Neural-network predictions for materials that may not exist

ML-r2SCAN+rVV10 run on film of Ti3Ge(100) on GaAsO4(01-12) (remark: this method failed a lab check) finished: work per unit area to separate the interface into two free surfaces = 3.66 J/m^2
ML-r2SCAN+rVV10 run on film of Cu2ZnSiS4(010) on CaSe(100) (remark: this method failed a lab check) finished: work per unit area to separate the interface into two free surfaces = 0.47 J/m^2
ML-r2SCAN+rVV10 run on film of HfS2(0001) on ScPt3(100) (remark: this method failed a lab check) finished: work per unit area to separate the interface into two free surfaces = 1.60 J/m^2
ML-r2SCAN+rVV10 run on Fm-3m NaCl(100) on Pm-3m LaAlO3(100), fit 2 (remark: this method failed a lab check) finished: work per unit area to separate the interface into two free surfaces = 0.83 J/m^2
ML-r2SCAN+rVV10 run on film of AlGaN2(010) [wurtzite (10-10)] on Cu(111), fit 2 (remark: this method failed a lab check) finished: work per unit area to separate the interface into two free surfaces = 2.27 J/m^2
ML-r2SCAN+rVV10 run on film of Bi2Se3(0001) on MgAl2O4(110) (remark: this method failed a lab check) finished: work per unit area to separate the interface into two free surfaces = 0.38 J/m^2
ML-r2SCAN+rVV10 run on film of BaTe(100) on tetragonal GeO2(100) (remark: this method failed a lab check) finished: work per unit area to separate the interface into two free surfaces = 0.61 J/m^2
ML-r2SCAN+rVV10 run on film of MgPd(110) on Sc3InN(100) (remark: this method failed a lab check) finished: work per unit area to separate the interface into two free surfaces = 2.21 J/m^2
ML-r2SCAN+rVV10 run on film of ZnSe(110) on Co2MnSi(110) (remark: this method failed a lab check) finished: work per unit area to separate the interface into two free surfaces = 1.78 J/m^2
ML-r2SCAN+rVV10 run on film of CoAl(110) on SrO(100) (remark: this method failed a lab check) finished: work per unit area to separate the interface into two free surfaces = 0.82 J/m^2
ML-r2SCAN+rVV10 run on film of LaB6(111) on RuAl2(101) (remark: this method failed a lab check) finished: work per unit area to separate the interface into two free surfaces = 2.07 J/m^2
ML-r2SCAN+rVV10 run on film of YAlO3(001) on CuPN2(110) (remark: this method failed a lab check) finished: work per unit area to separate the interface into two free surfaces = 2.29 J/m^2